ML estimates for possibly hypothetical materials

With ML-r2SCAN meta-GGA, we obtain for rhombohedral Hg2Be10CsI25 (space group R32) an ion-clamped dielectric constant (r²SCAN) of 3.50.

Calculations on double perovskite neodymium magnesium titanate with ML-HSE06 hybrid DFT yield a high-frequency relative permittivity of 4.36.

Calculations on monoclinic CrHgLa2O6 (space group P2_1/c) with ML-HSE06 hybrid DFT yield a high-frequency relative permittivity of 5.21.

Calculations on monoclinic Te3RuO7 (space group Cm) with ML-HSE06 hybrid DFT yield a high-frequency relative permittivity of 5.23.

With ML-r2SCAN and r2SCAN+rVV10, we obtain for orthorhombic AlNaSe2 (space group Pna2_1) a high-frequency relative permittivity of 4.21.

With ML-r2SCAN meta-GGA, we obtain for Rb3YCl6 (space group P21/c) an ion-clamped dielectric constant (r²SCAN) of 2.47.

With ML-HSE06 hybrid DFT, we obtain for InGaO3 (space group Pnma) a high-frequency relative permittivity of 4.18.

Calculations on Cs2WCl6 (space group Fm-3m) with ML-r2SCAN+U+rVV10 and HSE06 yield a high-frequency relative permittivity of 3.05.